Estimated by a model fitted to DFT

1. Ta2B(001) [I4/mcm]/SrPd2(110) [Fd-3m]: surrogate r²SCAN+rVV10 interfacial work of separation 3.53 J m⁻²
2. Ta(110) [Im-3m]/YSi2(001) [I41/amd]: surrogate r²SCAN+rVV10 interfacial work of separation 4.47 J m⁻²
3. TiSi(110)/Fe(110) interface: surrogate r²SCAN+rVV10 (remark: this method has passed no lab check, and failed one on pairs that react) interfacial work of separation 3.53 J m⁻²
4. MgTe(10-10) [P63mc]/ZnSb(001) [Pbca]: surrogate r²SCAN+rVV10 interfacial work of separation 0.28 J m⁻²
5. TaN(100) [Fm-3m]/ThP(100) [Fm-3m]: surrogate r²SCAN+rVV10 interfacial work of separation 1.42 J m⁻²
6. Ti2GaC(10-10) [P63/mmc]/GaN(10-10) [P63mc]: surrogate r²SCAN+rVV10 (remark: this method failed a lab check: work of separation) interfacial work of separation 1.62 J m⁻²
7. Pt2B(0001) [P63/mmc]/Zn2V2O7(111) [C2/m]: surrogate r²SCAN+rVV10 (remark: this method failed a lab check: work of separation) interfacial work of separation 1.26 J m⁻²
8. CuAu(110) [P4/mmm]/Ti3InN(100) [Pm-3m]: surrogate r²SCAN+rVV10 interfacial work of separation 2.98 J m⁻²
9. MoP2(010) [Cmc21]/YAg(100) [Pm-3m]: surrogate r²SCAN+rVV10 interfacial work of separation 3.32 J m⁻²
10. P21/c SrNb2O6(010) on F-43m InSb(110): surrogate r²SCAN+rVV10 interfacial work of separation 0.5 J m⁻²
11. Y4C5(010) [Pbam]/CaWO4(101) [I41/a]: surrogate r²SCAN+rVV10 (remark: this method failed a lab check: work of separation) interfacial work of separation 1.11 J m⁻²
12. PrPt2(110) [Fd-3m]/YIr2(110) [Fd-3m]: surrogate r²SCAN+rVV10 interfacial work of separation 4.53 J m⁻²